an amorphous SiO2–HfO2 dielectric stack incorporating a layer of Tb–P–O with cation fractions of 75% Tb and 25% P was studied in ML-r²SCAN (remark: a learned potential made the glass; this method failed a lab check; the HfO2 is largely crystalline), where its ΔV_th equals -0.36 V.
Within ML-r²SCAN, from the Fermi surface, CsFeNi3Sb12 (P1) is found to have a mean free-carrier plasma frequency ω_pl of 1.8 eV.
Na2Sr7Ca7Al2Se17 (R-3m) was studied in ML-r²SCAN, where its incompressibility equals 44 GPa.
Tb2BaTiO6 (P2_1/c) was studied in ML-r²SCANh (remark: without LO-TO splitting), where its highest phonon wavenumber at q = 0 (without LO–TO splitting) equals 729 1/cm.
Within ML-r²SCAN, Sc2W21Se14S31 (Cm) (remark: without LO-TO splitting) is found to have a highest phonon wavenumber at q = 0 (without LO–TO splitting) of 434 1/cm.
Within ML-r²SCAN, Ra2InO3F (P4/nmm) (remark: without LO-TO splitting) is found to have a highest phonon wavenumber at q = 0 (without LO–TO splitting) of 562 1/cm.
cadmium selenide (000-1) contacted by Hf3Ge2 was studied in ML-r²SCAN, where its interfacial energy equals -0.1 J/m2.
Interstitial Mg in Mg7Al22O40 (Cm) was studied in ML-DD-RSH-CAM (remark: further charges may be stable), where its donor level (0/1+) above E_v equals 7.6 eV.
The (0001) surface of Bi2Te2S (P-3c1) (from the bulk band edges) was studied in ML-HSE, where its E_vac − E_VBM equals 5.4 eV.
Within ML-HSE, the (2-1-13) surface of SrVF6 (R-3) (from the bulk band edges) is found to have an E_vac − E_VBM of 8.5 eV.
Within ML-HSE, the (11-20) face of Zn2TiMoN4 (R3m) (from the bulk band edges) is found to have an E_vac − E_VBM of 4.0 eV.
Rb2TiHF7 (P2_1/m) was studied in ML-r²SCAN, where its electronic dielectric permittivity ε_el (r2SCAN meta-GGA) equals 2.0.
the CdZn–a-HfO2 interface was studied in ML-r²SCAN (remark: a learned potential made the glass; this method failed a lab check), where its metal gate effective work function equals 3.8 eV.
The (1 0 2) face of MoTc4TiSi2 (I4/mcm) was studied in ML-r²SCAN, where its work function Φ equals 4.4 eV.
Within ML-HSE, amorphous Si67Sc33 oxynitride with 30% N (remark: a learned potential made the glass) is found to have a predicted band gap including tail states of 4.3 eV.
Within ML-r²SCAN, BeZnGa2PN5 (I-4) is found to have an E_form of -0.7 eV/atom.
amorphous 61WO3–30SnO2–9MgO (mol%) was studied in ML-r²SCAN+rVV10 (remark: a learned potential made the glass), where its formation energy relative to the pure elements equals -2.1 eV/atom.
Within ML-r²SCAN, the (111) surface of Cu3Rh (Fm-3m) is found to have a work function Φ of 4.8 eV.
Within ML-r²SCAN with HSE06 band edges, the Te_{Ca} defect in orthorhombic RbCaF3 (remark: further charges may be stable) is found to have a donor level (0/1+) above E_v of 4.3 eV.
amorphous Ge11Ga15Te74 was studied in ML-r²SCAN+rVV10 (remark: a learned potential made the glass), where its formation energy relative to the pure elements equals -0.1 eV/atom.
the half-Heusler YNiSb (110)/tetragonal Ca4Sb2O (001) interface was studied in ML-r²SCAN+rVV10 with HSE06 band edges, where its VBO (YNiSb − Ca4Sb2O) equals 0.8 eV.
Within ML-r²SCAN, the crystalline Nb3Os–a-ZrO2 interface, with 7 interfacial O atoms per nm² (remark: a learned potential made the glass) is found to have a work per unit area to separate the interface without relaxation of 3.2 J/m2.
YCoSi2 (R-3m) was studied in ML-r²SCAN, where its predicted band gap E_g equals 0.0 eV.
ML tin diselenide in contact with copper (100) was studied in ML-r²SCAN+rVV10 with HSE06 band edges (remark: this method failed a lab check), where its Schottky barrier Φ_n equals 0.1 eV.
pyrochlore Pr2Hf2O7 was studied in ML-r²SCANh, where its static relative permittivity equals 26.
Within ML-r²SCAN, Hf5Cu3 (P4/mmm) is found to have a predicted band gap E_g of 0.0 eV.
Within ML-DD-RSH-CAM, O on S's site in La7Ga3S3O12 (I-4) (remark: further charges may be stable) is found to have an acceptor ionization energy (1-/0) of 4.0 eV.
Within ML-r²SCAN+rVV10 with HSE06 band edges, the beryllium oxide (10−10)/scandium (0001) interface is found to have a Schottky barrier Φ_n of 4.3 eV.
Within ML-r²SCAN, the (10-14) face of Zr4W5Mo3 (R-3m) is found to have a work function Φ of 3.8 eV.
Within ML-r²SCAN, BaSn2(OH)6 (C2) is found to have an E_form of -1.4 eV/atom.
the L10 NbIr (101)/cubic barium sulfide (100) interface was studied in ML-r²SCAN+rVV10 (remark: this method failed a lab check), where its ideal work of separation equals 1.3 J/m2.
amorphous Sc0.6La0.4O1.5 on GaN was studied in ML-r²SCAN with hybrid band edges (remark: a learned potential made the glass; this method failed a lab check), where its conduction-band offset ΔE_c (Sc0.6La0.4O1.5 relative to GaN) equals 1.7 eV.